Estimates for ideal, clean interfaces

{"formula": "Os(10-11) deposited on OsP2(001)", "xc": "surrogate r2SCAN+rVV10", "remark": "this method failed a lab check: work of separation", "ideal work of separation (W_sep) [J/m2]": 4.46}
{"formula": "YCu5(11-21) deposited on Pd2B(010)", "xc": "surrogate r2SCAN+rVV10", "ideal work of separation (W_sep) [J/m2]": 3.19}